Compound, Symmetry, Case, Theory, Result
ZnFr2S2, Ibam, -, ML-r2SCAN+rVV10 shifted to the HSE06 gap, birefringence at long wavelengths 0.072
Pd2PtRh3, Pmc2_1, -, ML-r²SCAN, permittivity at 633 nm (ε2) 25.6
Ir4ScSi2, P4_2/mnm, -, ML-r²SCAN, highest plasma frequency 4.21 eV
CrLi4F6, P4/mmm, -, ML-r2SCAN+U, predicted least direct gap 2.23 eV
Be3Pt4O3, C2/m, -, ML-r²SCAN, elastic constant (C44) 51.4 GPa
Ag4Ti3Te8Se12, R32, at 300 K, ML-r²SCAN, frequency below which heat is carried (50%) 18.1 cm-1
InAlTeSe, P-42m, -, ML-r2SCAN and r2SCAN+rVV10, refractive index 2.91
Zn4Hf4Pd5, I4/m, -, ML-r²SCAN, colour CIELAB (L*) 78.0